Q: What does ML-r2SCAN meta-GGA give for Cu3ZnSr2Sb4 (P-4m2, #115)?
A: The shear modulus G is 25 GPa.